Surrogate-model predictions

B2 TbMg (111) on top of cubic Mg2Sn (111); ML-estimated r2SCAN+rVV10 (remark: this method failed a lab check: work of separation); work of separation W_sep 1.53 J m-2
C40 NbGe2 (10-10) on top of cubic YN (100); ML-estimated r2SCAN+rVV10 (remark: this method failed a lab check: work of separation); work of separation W_sep 1.87 J m-2
hexagonal Zr5Al3C (10-10) on top of tetragonal BaWO4 (001); ML-estimated r2SCAN+rVV10 (remark: this method failed a lab check: work of separation); work of separation W_sep 0.92 J m-2
body-centered tetragonal In (101) on top of cubic YB6 (110); ML-estimated r2SCAN+rVV10; work of separation W_sep 1.6 J m-2
P63/mmc MoS2(0001) on I-42d ZnSnP2(101); ML-estimated r2SCAN+rVV10; work of separation W_sep 0.2 J m-2
hexagonal TiB2 (0001) on top of hexagonal BeO (0001)A; ML-estimated r2SCAN+rVV10 (remark: this method failed a lab check: work of separation); work of separation W_sep 3.38 J m-2
cubic Cu3Au (110) on top of fcc Au (100); ML-estimated r2SCAN+rVV10; work of separation W_sep 2.92 J m-2
P63/mmc PtSn(10-10) on Fm-3m LiF(100); ML-estimated r2SCAN+rVV10 (remark: this method failed a lab check: work of separation); work of separation W_sep 0.31 J m-2